| Formula | Symmetry | System | Theory | Remark | Result |
|---|---|---|---|---|---|
| hafnium (Hf) | P6/mmm | dilute solid solution of aluminum | ML-r²SCAN | - | solution energy relative to the elemental solute -0.53 eV |
| sulvanite-type copper tantalum telluride | - | vanadium dopant on a tantalum site | ML-r2SCAN+rVV10 with HSE06 band edges | further charges may be stable | ε(0/−) − Ev 1.14 eV |
| Si with a Sc0.5Y0.5O1.09N0.27 overlayer | - | - | ML-r2SCAN with hybrid band edges, after melting in r2SCAN | this method failed a lab check | CBO (Sc0.5Y0.5O1.09N0.27 relative to Si) 1.38 eV |
| CuHgBeGaTe4(100) slab | I-4 | - | ML-r²SCAN | - | surface energy σ 0.43 J/m2 |
| Zr3CuBe5 | P-62m | neutral beryllium monovacancy (VBe), in the beryllium-rich limit | ML-r²SCAN | - | formation energy 1.79 eV |
| Zr2RhPd(211) slab | Pmc21 | - | ML-r²SCAN | - | work function Φ 3.88 eV |
| Ba2Pd2Ag(001) slab | Immm | - | ML-r²SCAN | - | work function Φ 1.83 eV |
| amorphous Si56Al22Pt22 oxynitride with 27% N | - | - | an ML model of a learned potential | - | density 3.48 g/cm^3 |
| La7Mg5Zn2Sn14Ir21 | P4/mmm | - | ML-r²SCAN | - | E_form -0.58 eV/atom |
| calcium triphosphide (CaP3) | C2/m | carbon dopant on a phosphorus site (CP), in the growth regime where the defect forms most readily | ML-r2SCAN with HSE06 band edges | further charges may be stable | formation energy (EF = Eg/2) 1.97 eV |
| As2Te3(201) (C2/m)/LaTaO4(001) (P21/c) interface | - | - | ML-r2SCAN+rVV10 | this method failed a lab check | interfacial work of separation 0.34 J/m2 |
| V3Sb on GaN(0001) | - | - | ML-r²SCAN | - | interface energy per unit area 1.02 J/m2 |
| amorphous AsSbSe (atomic ratio As:Sb:Se = 10:22:68) | - | - | ML-HSE | a learned potential made the glass | estimated band gap (tail states excluded) 1.61 eV |
| La2Sn5 on InAs(110) | - | - | ML-r2SCAN with HSE06 band edges | this method failed a lab check | Ec − EF at the interface -0.51 eV |
| Mg3VO5 | C2/m | - | ML-r²SCAN | - | E_form -2.84 eV/atom |
| Cs2PO3 | Cmcm | - | ML-r2SCAN+U | - | E_form -2.31 eV/atom |